Estimates, from a fitted model

For each compound: ML-estimated atomic volume Ω [Å^3]; ML-estimated Debye temperature Θ_D [K]
LuBCo₀.₁Rh₀.₉ = 14.71, 300
Li₃Al₀.₉B₀.₁Fe₂O₆ = 9.41, 630
Y-Ga-Ni compound YGaNi = 18.11, 300
copper bismuth barium selenide (CuBiBaSe₃) = 27.2, 190
Sr₂Cu₇B₆O₁₈ = 11.14, 420
H₇Pt₈ = 9.12, 250
SbBrO = 22.5, 170
Gd₂CaSe₄O₁₂ = 14.90, 300
erbium hafnium fluoride (ErHf₂F₁₁) = 14.03, 340
Na₂MgZnS₄O₁₃ = 12.34, 430
Se₄P₂O₁₃ = 13.47, 320
Tl3(SeS4)F = 25.5, 150
Hf-Pd compound HfPd₈ = 15.10, 280
Eu₄Si₂N₄F₅ = 14.51, 350
Yb₂ClCO₃ = 14.74, 300
Dy₃NbS₃O₄ (Pna2₁, orthorhombic) = 16.07, 360